| Crystal | Functional | Remark | Work of separation [J/m²] |
|---|---|---|---|
| P21/c Pt5Se4(001) with a P-3m1 MgCl2(0001) overlayer | ML-r2SCAN+rVV10 | this method failed a lab check | 0.22 |